Within ML-DFT (r2SCAN), orthorhombic Rh6H12Ga5AlB24 (space group Pmm2) is found to have a bulk elastic modulus of 110 GPa. the Al2TiO5 (010)/RuTe2 (111) heterointerface was studied in ML-r²SCAN+rVV10 with HSE06 band edges, where its VBM of the film relative to the substrate equals -2.84 eV. Within ML-DFT (r2SCAN), paired Zn-on-Rh and Rh-on-Zn antisites in orthorhombic Rh5Zn2 (space group Ibam) (charge: 0) is found to have a formation energy of a pair of neighbouring anti-site defects of 0.20 eV. Within ML-r²SCAN+rVV10, a KLaO2 (10-14)/Sc4C3 (100) junction (remark: this method failed a lab check) is found to have a work of interfacial separation of 1.32 J/m^2. Within ML-hybrid DFT (HSE06), a Cl_O center in monoclinic CaSiO3 (space group C2/c) (remark: further charges may be stable) is found to have a (+/0) defect level above the top of the valence band of 4.89 eV. triclinic Ba5TeAuAl18 (space group P-1) was studied in ML-DFT (r2SCAN), where its bulk elastic modulus equals 53 GPa. rhombohedral Rb2Zr3OF12 (space group R-3m) was studied in ML-DFT (r2SCAN) (remark: without LO-TO splitting), where its highest optical phonon frequency at Γ equals 667 cm^-1. Within ML-r²SCAN+rVV10, hexagonal Nb8Zn3N6(20-21) (space group P-6m2) is found to have a work function Φ of 3.83 eV. Within an ML model of a dielectric-dependent hybrid+SOC, NaNbO3/Ba0.5Sr0.5TiO3 on AgNbO3(001) (remark: this method failed a lab check) is found to have a CBM of the second layer relative to the first layer of 0.26 eV. monoclinic HfCo2Si2 (space group C2/c) was studied in ML-DFT (r2SCAN), where its estimated band gap Eg equals 0.00 eV. K2AgHg2Cl8 (space group C2/m) was studied in ML-hybrid DFT (HSE06), where its estimated band gap Eg equals 1.74 eV. Ga0.61Y0.39O1.39N0.073 glass was studied in ML-DFT (r2SCAN) (remark: a learned potential made the glass), where its estimated band gap including tail states equals 3.31 eV.